Properties predicted by machine learning for known or invented materials (not first-principles results)

Crystal & Space group & Method & Remark & Estimated band gap volume deformation potential [eV] \\
\hline
Ca5PS2Br13 & C2/m & ML-r²SCAN+rVV10 & - & 0.61 \\
Sr$_{4}$GdSn$_{11}$O$_{16}$ & P1 & ML-r²SCAN & - & 1.81 \\
BaAu$_{2}$SnS$_{4}$ & I222 & ML-r²SCAN+rVV10 & - & 4.92 \\
Na$_{2}$BaMg(PO$_{4}$)$_{2}$ & C2/c & ML-r²SCAN & - & -7.11 \\
CaRhIrP$_{2}$ & P3$_{2}$21 & ML-r²SCAN & - & -1.26 \\
Mn(BF$_{4}$)$_{2}$ & P4$_{1}$22 & ML-r²SCAN+U+rVV10 & - & 0.88 \\
KBe$_{4}$Sb$_{2}$P$_{5}$ & R$\bar{3}$m & ML-r²SCAN & - & 1.51 \\
AgTaTeO$_{6}$ & R3 & ML-r²SCAN & - & 1.53 \\
SrCaTi$_{2}$C$_{2}$O$_{10}$ & P2$_{1}$ & ML-r²SCAN & - & -1.41 \\
Sr$_{5}$Al$_{2}$As$_{6}$ & Pbam & ML-r²SCAN & - & -0.19 \\
NaHg(SCN)$_{3}$ & P$\bar{1}$ & ML-r²SCAN & - & 1.17 \\
Sm2CuTiO6 & P21/c & ML-r²SCAN+U & 4f levels left out & 2.19 \\